Machine-learning estimates for possibly hypothetical materials

Task: estimate the ML-r²SCAN+rVV10 with HSE06 band edges result for monolayer ZrNCl on ZrSiTe (remark: this method failed a lab check).
Answer: electron barrier 0.34 eV